Surrogate-model predictions for real and hypothetical materials (not first-principles results).

We ran ML-r2SCAN+rVV10 on the TiC(100)–1L-WSi2N4 interface and found that its unrelaxed work of adhesion is 0.4 J m⁻².
We ran ML-r2SCAN meta-GGA on the (110) facet of B2SbP (P-4m2, tetragonal) and found that its surface energy γ is 1.4 J m⁻².
We ran ML-r2SCAN meta-GGA on melt-quenched amorphous Fe37Co27Si25Cr11 (remark: a learned potential made the glass) and found that its formation energy is -0.1 eV atom⁻¹.
We ran ML-r2SCAN meta-GGA on Hf2Th3Si3Ni6 (P3m1, trigonal) and found that its unscreened plasma frequency is 2.3 eV.